ML estimates for materials that may not exist (not simulated directly):

Ge0.41As0.21Sb0.1Se0.28 glass
functional: ML-r²SCAN with HSE06's shift
remark: a learned potential made the glass; this method failed a lab check
estimated Tauc bandgap Eg: 0.5 eV

Hf0.87Si0.13O2 glass
functional: ML-r²SCAN with HSE06's shift
remark: a learned potential made the glass; this method failed a lab check
estimated Tauc bandgap Eg: 5.6 eV

ZrLaSrOxNy glass (Zr:La:Sr = 47:35:18, O:N = 73:27)
functional: ML-r²SCAN with HSE06's shift
remark: a learned potential made the glass; this method failed a lab check
estimated Tauc bandgap Eg: 3.4 eV

Bi0.3Sb0.23Te0.47 glass
functional: ML-r²SCAN with HSE06's shift
remark: a learned potential made the glass; this method failed a lab check
estimated Tauc bandgap Eg: 0.7 eV